Estimates for ideal, clean interfaces

According to estimated r²SCAN+rVV10, the monoclinic MnPS3(001)/cubic CdS(110) interface has a work per unit area to separate the interface into two free surfaces of 0.2 J m-2. According to estimated r²SCAN+rVV10, I4/mcm Zr2Si(001) on Fm-3m NbC(100) has a work per unit area to separate the interface into two free surfaces of 3.2 J m-2. At the estimated r²SCAN+rVV10 level, Pt(001) on SiC(10−10) (4H structure) (remark: this method failed its lab check) shows a reversible work per unit area to separate the interface into two free surfaces of 4 J m-2. According to estimated r²SCAN+rVV10, Fm-3m YH2(111) on Immm Rb2PtS2(011) (remark: this method failed a lab check: work of separation) has a work per unit area to separate the interface into two free surfaces of 0.5 J m-2. According to estimated r²SCAN+rVV10, Cmcm TiSi2(010) on P-3m1 HfTe2(0001) has a work per unit area to separate the interface into two free surfaces of 1.3 J m-2. At the estimated r²SCAN+rVV10 level, Fm-3m ZrB12(100) on P21/c TaON(100) (remark: this method failed a lab check: work of separation) shows a work per unit area to separate the interface into two free surfaces of 2.3 J m-2. At the estimated r²SCAN+rVV10 level, the tetragonal TiAl3(001)/C49 ZrSi2(001) interface shows a work per unit area to separate the interface into two free surfaces of 3.1 J m-2. According to estimated r²SCAN+rVV10, P4/mmm MnGa(001) on Cmcm TaB(111) has a work per unit area to separate the interface into two free surfaces of 4.3 J m-2. According to estimated r²SCAN+rVV10, Fm-3m Rh(100) on F-43m BN(110) (remark: this method failed a lab check: work of separation) has a work per unit area to separate the interface into two free surfaces of 2.3 J m-2. According to estimated r²SCAN+rVV10, Cmc21 Ca3Ti2O7(100) on R-3c InF3(10-14) has a work per unit area to separate the interface into two free surfaces of 1.7 J m-2. At the estimated r²SCAN+rVV10 level, the cubic HfC(100)/tetragonal Nb5Te4(110) interface shows a work per unit area to separate the interface into two free surfaces of 0.9 J m-2. According to estimated r²SCAN+rVV10, an Au(001) coating on Mo-ended Mo3Si(110) (A15 type) (remark: this method has passed no lab check, and failed one on pairs that react) has a reversible work per unit area to separate the interface into two free surfaces of 3.5 J m-2. At the estimated r²SCAN+rVV10 level, the cubic Tl2PtCl6(111)/cubic CdF2(111) interface shows a work per unit area to separate the interface into two free surfaces of 0.4 J m-2. According to estimated r²SCAN+rVV10, the cubic ZrRh3(100)/hexagonal AlB2(10-12) interface has a work per unit area to separate the interface into two free surfaces of 4.8 J m-2. At the estimated r²SCAN+rVV10 level, a Mo(110) coating on NbO(110) (niobium monoxide type) (remark: this method has passed no lab check, and failed one on pairs that react) shows a reversible work per unit area to separate the interface into two free surfaces of 3.6 J m-2. According to estimated r²SCAN+rVV10, the CaCu5-type ThIr5(10-10)/tetragonal Nb5Se4(100) interface has a work per unit area to separate the interface into two free surfaces of 1.9 J m-2.